Estimates for ideal, clean interfaces

## cubic LaZn(100) with a rhombohedral PdCoO2(01-12) overlayer
surrogate r2SCAN+rVV10 results
work of separation: 3.3 J/m²

## rhombohedral PdCoO2(0001) with a C15 YNi2(111) overlayer
surrogate r2SCAN+rVV10 results
work of separation: 5 J/m²

## orthorhombic HfSi(001) with a cubic Fe(110) overlayer
surrogate r2SCAN+rVV10 results
work of separation: 3.4 J/m²

## Pcca BiGaO3(100) on P42/nmc ZrO2(001)
surrogate r2SCAN+rVV10 results
work of separation: 1.8 J/m²

## Pm-3m TlCl(100) on Cmc21 Ca3Ti2O7(100)
surrogate r2SCAN+rVV10 results
work of separation: 0.4 J/m²

## rhombohedral RbTbSe2(11-20) with a tetragonal WSi2(001) overlayer
surrogate r2SCAN+rVV10 results
remark: this method failed a lab check: work of separation
work of separation: 1.1 J/m²

## kesterite Cu2ZnSnS4(001) with an anti-ThCr2Si2-type Gd2BiO2(001) overlayer
surrogate r2SCAN+rVV10 results
remark: this method failed a lab check: work of separation
work of separation: 3 J/m²

## Fm-3m Ag(100) on Pca21 ZrO2(100)
surrogate r2SCAN+rVV10 results
remark: this method failed a lab check: work of separation
work of separation: 0.7 J/m²